Estimated by a model fitted to DFT

Q: What does ML-r2SCAN+rVV10 give for a film of MoP(0001) on TaB(111)?
A: The interface separation energy is 5.65 J/m^2.

Q: What does ML-r2SCAN+rVV10 give for a film of IrO2(100) on BaSiN2(010) (remark: this method failed a lab check: work of separation)?
A: The interface separation energy is 1.36 J/m^2.

Task: estimate the ML-r2SCAN+rVV10 result for a film of TaON(100) on NaScO2(10-14).
Answer: interface separation energy 0.6 J/m^2

Q: What does ML-r2SCAN+rVV10 give for I4/mmm TiH2(101) on R-3m Ti8C5(01-12)?
A: The interface separation energy is 2.52 J/m^2.